# Values estimated by a neural network (not first-principles results)

At the ML-r²SCAN level, strontium magnesium fluoride [P4$_{2}$/mnm] shows a C44 of 29.0 GPa.